Rough figures, taken from calculations and perturbed at random

monoclinic ordered Hf₀.₅Zr₀.₅O₂ [Pc, monoclinic], Hᵢ-Al(Hf) associate, modeled as an ordered alloy by approximate HSE -> (-2/0) transition level above the valence band 4.21 eV
m-HfO₂, Si(Hf)-S(O) associate by approximate HSE (remark: S_O–Si_Hf(+4) has rearranged away from the named sites; a level of S_O–Si_Hf may be missing) -> E_b (S(O)⁺⁴ + Si(Hf)⁰ ⇌ (S(O)–Si(Hf))⁺⁴, positive if bound) 3.6 eV
rutile SnO₂ [P4₂/mnm, tetragonal], Vac(O)-Ta(Sn) associate by approximate HSE -> E_b (n-type limit, E_F = E_c, positive if bound) -0.22 eV
corundum (Al₂O₃), Ge(Al)-Cl(O) associate by approximate HSE -> (0/+2) transition level above the valence band 4.55 eV
monoclinic ZrO₂, Ti(Zr)-La(Zr) associate by approximate HSE -> (-1/0) acceptor level above the valence band 0.98 eV
low quartz (SiO₂), Ga(Si)-Al(Si) associate by approximate HSE -> E_b (Al(Si)⁻¹ + Ga(Si)⁻¹ ⇌ (Al(Si)–Ga(Si))⁻², positive if bound) -1.37 eV
4H-SiC, Vac(C)-As(Si) associate by approximate HSE (remark: at or just beyond a band edge in HSE06) -> (-2/-1) double acceptor level above the valence band 3.32 eV
cubic CaF₂ [Fm3̄m, cubic], Fᵢ-Vac(Ca) associate by approximate HSE -> (-2/-1) double acceptor level above the valence band 2.89 eV
Si, Sn(Si)-In(Si) associate by approximate HSE -> E_b (In(Si)⁻¹ + Sn(Si)⁰ ⇌ (In(Si)–Sn(Si))⁻¹, positive if bound) -0.53 eV
SiGe [F-43m], Sb migration by the interstitial mechanism, ordered zinc-blende, charge +1 by approximate r²SCAN (remark: In r2SCAN a form with the displaced host atom further from the guest, or the host further rearranged, lies up to 0.2 eV below the lowest compact form; In r2SCAN the search met a form with two or more host atoms on other elements' sites, 1.3 eV under the path's top) -> energy barrier for three-dimensional migration 0.82 eV
MgO, Hᵢ-N(O) associate by approximate HSE -> E_b (N(O)⁻¹ + Hᵢ⁻¹ ⇌ (N(O)–Hᵢ)⁻², positive if bound) 0.02 eV
tetragonal SrTiO₃ [I4/mcm, tetragonal], Mg(Ti)-Al(Ti) associate by approximate HSE (remark: sensitive to the host's soft mode; the perfect host can distort, which the reference lacks) -> (-3/-1) transition level below the conduction band 2.22 eV